Machine-learning estimates, not calculations

At the ML-estimated HSE06 level, Na_Hf–Ti_Hf in HfO2 in Pca2_1 shows a binding energy (positive if they attract) (Na_Hf(-3) + Ti_Hf(0) → Na_Hf–Ti_Hf(-3)) of 0.4 eV. At the ML-predicted HSE06 level, C_Mg–Sr_Mg in rocksalt MgO shows a binding energy (positive if they attract) (Fermi level at the valence band's top) of 0.45 eV.